hexagonal WC(10-10) on top of orthorhombic SiS2(010) | ML-r2SCAN+rVV10 with HSE06 band edges (remark: this method failed a lab check) | n-type SBH: 2.3 eV
cubic Nb3Te(110) on top of trigonal SrMg2Bi2(10-11) | ML-r2SCAN+rVV10 with HSE06 band edges (remark: this method failed a lab check) | n-type SBH: 0.3 eV
cubic ThTe(111) on top of tetragonal CuGaS2(101) | ML-r2SCAN+rVV10 with HSE06 band edges (remark: this method failed a lab check) | n-type SBH: 0.8 eV
orthorhombic Cu3Sn(001) on top of rhombohedral RbLaS2(0001) | ML-r2SCAN+rVV10 with HSE06 band edges (remark: this method failed a lab check) | n-type SBH: 3.1 eV